Machine-learning estimates, not calculations

At the surrogate HSE06 level, F substituting for O immediately neighbouring As on the O sublattice in monoclinic HfO2 (remark: shallow levels aren't counted) shows a +8/+6 thermodynamic level below the CBM of 5.04 eV.